# A fitted model's guesses for materials that may not exist (not simulated directly)

formula	symmetry	method	spin-splitting parameter α of the conduction band [eV Å]
orthorhombic AgBiTiSe₄	Imma	ML-r2SCAN + SOC	0.0000